These calculated values have been blurred a little, so none is exact

Compound  Symmetry  Case  Theory  Remark  Result
alpha-quartz silicon dioxide  P3_221  N_{O}-Al_{Si} pair  approximate HSE06  -  binding energy of the complex ((Al_{Si}–N_{O})⁰ from Al_{Si}⁰ + N_{O}⁰, positive if bound) 2.04 eV
hexagonal lanthanum(III) oxide  P-3m1  Hf_{La}-Al_{La} pair  approximate HSE06  a level of Hf_La(0) may be missing  binding energy of the complex ((Al_{La}–Hf_{La})⁻ from Al_{La}⁻ + Hf_{La}⁰, positive if bound) 0 eV
monoclinic ordered Hf0.5Zr0.5O2  Pc  Y_{Zr}-Y_{Zr} pair, long-range-ordered alloy  approximate HSE06  -  (2-/0) CTL below the CBM 4.9 eV
monoclinic zirconium oxide  P2_1/c  W_{Zr} defect  approximate HSE06  -  (+/2+) CTL above the VBM 3.3 eV